Neural-network predictions for real and hypothetical materials:

[ML-r2SCAN+rVV10 with HSE06 band edges] cubic YMg (100)/cubic ZnS (110) interface (remark: this method failed a lab check): electron barrier = 1.1 eV
[ML-r2SCAN+rVV10 with HSE06 band edges] cubic LaSn₃ (100)/cubic ZnSe (110) interface (remark: this method failed a lab check): electron barrier = 0.8 eV
[ML-r2SCAN+rVV10 with HSE06 band edges] cubic NdSe (100)/trigonal SrGeTeO₆ (112̄0) interface (remark: this method failed a lab check; 4f levels left out): electron barrier = 0.9 eV
[ML-r2SCAN+rVV10 with HSE06 band edges] tetragonal NbRu (101)/monoclinic Sc₂Si₂O₇ (110) interface (remark: this method failed a lab check): electron barrier = 1.5 eV
[ML-r2SCAN+rVV10 with HSE06 band edges] cubic ScNi₂ (111)/rhombohedral ZnSnO₃ (112̄0) interface (remark: this method failed a lab check): electron barrier = -0.4 eV
[ML-r2SCAN+rVV10 with HSE06 band edges] cubic CoAl (111)/rhombohedral BaB₂O₄ (112̄0) interface (remark: this method failed a lab check): electron barrier = 1.9 eV
[ML-r2SCAN+rVV10 with HSE06 band edges] cubic LaMg₃ (110)/monoclinic Cu₂SnS₃ (010) interface (remark: this method failed a lab check): electron barrier = -0.2 eV
[ML-r2SCAN+rVV10 with HSE06 band edges] Fm-3m Pd(100) on Pnma SrCO3(101) (remark: this method failed a lab check): electron barrier = 3.4 eV
[ML-r2SCAN+rVV10 with HSE06 band edges] hexagonal Ru (0001)/tetragonal Ba₂SnO₄ (001) interface (remark: this method failed a lab check): electron barrier = 1.1 eV
[ML-r2SCAN+rVV10 with HSE06 band edges] cubic Cu (110)/orthorhombic LaGaO₃ (001) interface, fit 2 (remark: this method failed a lab check): electron barrier = 2.1 eV
[ML-r2SCAN+rVV10 with HSE06 band edges] Im-3m Fe(100) on Fm-3m ZrO2(111) (remark: this method failed a lab check): electron barrier = 1.2 eV
[ML-r2SCAN+rVV10 with HSE06 band edges] hexagonal WN (0001)/monoclinic Gd₃BiO₃ (100) interface (remark: this method failed a lab check; 4f levels left out): electron barrier = 0.9 eV
[ML-r2SCAN+rVV10 with HSE06 band edges] cubic NdTe (100)/SiO₂ (100) [I4̄2d] interface (remark: this method failed a lab check; 4f levels left out): electron barrier = 2.5 eV
[ML-r2SCAN+rVV10 with HSE06 band edges] cubic LaRu₂ (110)/tetragonal WO₃ (001) interface (remark: this method failed a lab check): electron barrier = -0.9 eV
[ML-r2SCAN+rVV10 with HSE06 band edges] cubic Au (110)/cubic ZrOS (100) interface (remark: this method failed a lab check): electron barrier = 1.5 eV
[ML-r2SCAN+rVV10 with HSE06 band edges] tetragonal Ti₅Se₄ (100)/tetragonal Ca₄Bi₂O (001) interface (remark: this method failed a lab check): electron barrier = 0.9 eV